Estimates, from a fitted model

# ML-estimated average volume per atom [Å^3]; ML-estimated bulk modulus [gigapascals]; ML-estimated thermal conductivity [W/(m K)]; ML-estimated heat of formation [eV/atom]
Al2GaFe3 intermetallic: 12.56 160 12 -0.26
AlH9C7Cl3O: 12.69 8.7 2.0 -0.37
Na5Ga2P3S13: 22.9 24.5 1.2 -0.91
K2O4Pr2SiTi (space group P-1, no. 2): 18.93 67 1.6 -2.46
iridium tin selenide (IrSnSe): 19.86 135 7.6 -0.45
potassium chromium strontium fluoride (KCr2SrF9): 14.22 49.4 1.4 -3.33
nickel cobalt sulfide (Ni2.6Co0.4S2): 13.42 127 13 -0.42
NaH2AlP2Se8: 24.0 18.1 1.1 -0.45
B2BaS6Sr2: 23.7 36.7 1.0 -1.62
CuH4Ca2(ClO2)2: 12.38 45.2 2.4 -1.84
iron cerium oxide (FeCe3O): 22.4 63 2.5 -1.26
CoIrSb3 (space group Pbcm, no. 57): 19.84 135 3.1 -0.26
Zr4.6Y0.4In4: 22.4 96 13 -0.45
barium europium ruthenium oxide (Ba3EuRu2O9): 14.63 118 2.0 -2.48
lithium lanthanum sulfide (LiLaS2): 21.9 54 1.8 -2.12
rubidium nickel oxide (Rb3Ni5O4): 19.65 36.9 7.1 -1.02
TiTlVO5 (space group Pna21): 14.69 62 1.6 -2.45
NaCePt3: 18.91 125 13 -0.82
calcium europium cobalt oxide (Ca0.37Eu1.63CoO4): 12.41 152 3.5 -2.76
SrO2N6H4: 10.77 25.5 1.4 -0.44
AsFNa2O4Zn: 12.90 62 2.1 -2.05
BaOSb: 26.6 44.4 1.7 -1.99
H4C6S2BrN: 13.71 10.1 2.1 0.12
MgInP2: 22.7 64 4.6 -0.49
Pr2Bi: 31.5 54 5.0 -0.86
strontium bismuth ruthenium oxide (Sr2BiRuO6) (space group Cmcm, no. 63): 14.25 119 1.6 -2.07
GaH11C4O2N2: 8.92 13.8 1.6 -0.39
Cu2Ga3O8Sb: 10.94 167 3.6 -1.74
ClNdO3P (space group P4/nmm, no. 129): 15.45 71 2.2 -3.06
NdGe2Pd1.8Pt0.2: 18.50 118 17 -0.86
CuPbSe3V: 21.8 49.0 0.9 -0.59
RbCe2Br7 (space group Pnma): 33.6 19.6 0.63 -2.24